A fitted model's guesses for known or invented materials.

With ML-r2SCAN+rVV10 with HSE06 band edges, we obtain for the C40 NbGe2(0001)/hexagonal LaSeF(10-10) contact (remark: this method failed a lab check) an electron barrier of 0.53 eV.
Calculations on the bcc Nb(111)/rhombohedral Tl2O(0001) contact, coincidence cell 2 with ML-r2SCAN+rVV10 with HSE06 band edges (remark: this method failed a lab check) yield an electron barrier of -0.17 eV.
With ML-r2SCAN+rVV10 with HSE06 band edges, we obtain for R-3m Bi4Se3(0001) on Fd-3m C(100) (remark: this method failed a lab check) an electron barrier of 4.03 eV.
Calculations on Pm-3m TbHg(100) on Pna21 BiInO3(110) with ML-r2SCAN+rVV10 with HSE06 band edges (remark: this method failed a lab check; 4f levels left out) yield an electron barrier of 1.45 eV.
With ML-r2SCAN+rVV10 with HSE06 band edges, we obtain for the tetragonal YSi2(101)/cubic SrS(100) contact (remark: this method failed a lab check) an electron barrier of 0.86 eV.
With ML-r2SCAN+rVV10 with HSE06 band edges, we obtain for the hexagonal Ti(10-11)/cubic CaS(100) contact (remark: this method failed a lab check) an electron barrier of 0.25 eV.
With ML-r2SCAN+rVV10 with HSE06 band edges, we obtain for the fcc Ac(100)/cubic PbSe(100) contact (remark: this method failed a lab check) an electron barrier of -0.17 eV.
With ML-r2SCAN+rVV10 with HSE06 band edges, we obtain for the orthorhombic SrNbO3(100)/tetragonal CaHI(001) contact (remark: this method failed a lab check) an electron barrier of 0.12 eV.
Calculations on the orthorhombic NiGe(101)/olivine-type Ca2GeO4(010) contact with ML-r2SCAN+rVV10 with HSE06 band edges (remark: this method failed a lab check) yield an electron barrier of 1.53 eV.
With ML-r2SCAN+rVV10 with HSE06 band edges, we obtain for the fcc Al(110)/orthorhombic BaH2(100) contact (remark: this method failed a lab check) an electron barrier of 1.21 eV.
With ML-r2SCAN+rVV10 with HSE06 band edges, we obtain for P63/mmc Ti3AlC2(0001) on R-3c Al2O3(0001) (remark: this method failed a lab check) an electron barrier of 3.21 eV.
Calculations on the cubic TiW(100) [bcc (100)]/tetragonal SrO2(001) contact with ML-r2SCAN+rVV10 with HSE06 band edges (remark: this method failed a lab check) yield an electron barrier of 2.50 eV.
With ML-r2SCAN+rVV10 with HSE06 band edges, we obtain for the fcc Cu(110)/tetragonal Bi2O2Se(112) contact (remark: this method failed a lab check) an electron barrier of -0.47 eV.
With ML-r2SCAN+rVV10 with HSE06 band edges, we obtain for the orthorhombic Nb5B6(010)/trigonal La2O2S(0001) contact (remark: this method failed a lab check) an electron barrier of 0.83 eV.
With ML-r2SCAN+rVV10 with HSE06 band edges, we obtain for Pm-3m Ni3Ge(100) on P2/c InNbO4(010) (remark: this method failed a lab check) an electron barrier of 1.32 eV.
Calculations on R-3m PtCoO2(01-12) on P4/nmm LaOBr(001) with ML-r2SCAN+rVV10 with HSE06 band edges (remark: this method failed a lab check) yield an electron barrier of 2.02 eV.